Estimates from a network trained on simulations for known or invented materials (not calculations)

ML-r²SCAN run on Sr3CaSc3In4GaO16 (#6) finished: effective hole mass = 2.2 mₑ
ML-r2SCAN+rVV10 run on cubic NaBr(100)/orthorhombic Rb2PtS2(001) interface (remark: this method failed a lab check) finished: separation work = 0.2 J m⁻²
ML-r2SCAN+rVV10 with HSE06 band edges run on monoclinic As2Se3(010)/cubic RbH(110) heterojunction, lattice match 3 finished: valence band discontinuity ΔEv (positive if higher in As2Se3) = -0.2 eV
ML-r2SCANh run on Zn2W3O8 (P63mc) finished: estimated energy gap = 2.9 eV
ML-r2SCAN+rVV10 run on Cd(0001)/NaF(001) interface (remark: this method failed a lab check) finished: ideal work of separation (W_sep) = 0.3 J m⁻²
ML-r²SCAN run on lanthanum palladium germanide LaPd6Ge4 (#187) finished: ωp = 3.5 eV
ML-r²SCAN run on GeRh2Sn2 (P4/nmm), (101) surface finished: vacuum work function = 4.5 eV
an ML model of a dielectric-dependent hybrid + spin-orbit coupling run on PbTiO3/PbHfO3 heterojunction on PbHfO3(001) (remark: this method failed a lab check) finished: conduction band discontinuity ΔEc (positive if higher in PbHfO3) = 1.0 eV
ML-r2SCAN+U run on lanthanum vanadium oxide LaV9O15 (#2) finished: enthalpy of formation = -2.7 eV/atom
an ML model of a dielectric-dependent hybrid + spin-orbit coupling run on β-(AlxGa1−x)2O3 (x = 0.625)/β-Al1.5In0.25Ga0.25O3 heterojunction on β-Al1.5Ga0.5O3(001) (remark: this method failed a lab check) finished: valence band discontinuity ΔEv (positive if higher in β-Al1.25Ga0.75O3) = 0.0 eV
ML-r²SCAN run on Ca-Rh-Ti compound Ca2Rh2Ti (#15) finished: ωp = 2.6 eV
ML-r2SCAN+rVV10 with HSE06 band edges run on cubic PbS(100)/tetragonal CuInS2(110) heterojunction finished: valence band discontinuity ΔEv (positive if higher in PbS) = 0.3 eV